1. Ti6Ge5(010) grown on SnO2(100), coincidence cell 2: ML-r2SCAN+rVV10 (remark: this method failed a lab check) W_sep 3.2 J m⁻²
2. Nd16Ti7Mn8MoO48 (P21/c, monoclinic): ML-r2SCAN+U (remark: without LO-TO splitting) maximum zone-center phonon frequency (no LO-TO splitting) 707 1/cm
3. CsCe2Se5 (Cmcm, orthorhombic): ML-r2SCAN+rVV10 modulus of rigidity (G) 13 GPa
4. MnIr(110)/AlInN2(100) [wurtzite (11-20)] contact: ML-r2SCAN+rVV10 with HSE06 band edges (remark: this method failed a lab check) Schottky barrier height for electrons 0.7 eV
5. melt-quenched amorphous Te-As-Ga (14 at.% As and 9 at.% Ga, balance Te): ML-r2SCAN+D3 (remark: a learned potential made the glass) predicted electronic band gap ignoring tail states 0.9 eV
6. AuGeP (Cc, monoclinic): ML-HSE06 optical dielectric constant 18
7. Os on GaN(000-1): ML-r²SCAN energy per unit interface area 2.8 J m⁻²
8. melt-quenched amorphous (Hf0.47Zr0.32Si0.21)O2: ML-r2SCAN with HSE06's shift (remark: a learned potential made the glass; this method failed a lab check) predicted band gap energy by the Tauc method 5.4 eV
9. CoAg(CO3)2 (C2/c): ML-HSE06 predicted bandgap 3.0 eV
10. LaYO3 (R-3m, rhombohedral), Hf-on-Y substitution (Hf_Y), at the allowed chemical potentials that minimize its formation energy: ML-r2SCAN with HSE06 band edges (remark: further charges may be stable) defect formation energy E^f for a mid-gap Fermi level -1.5 eV
11. Zr3Se4 (C2/m, monoclinic): ML-r²SCAN bulk modulus B0 77 GPa
12. HfTaPd9Pt4Rh6 (P1, triclinic): ML-GGA-PBEsol E_form -0.3 eV per atom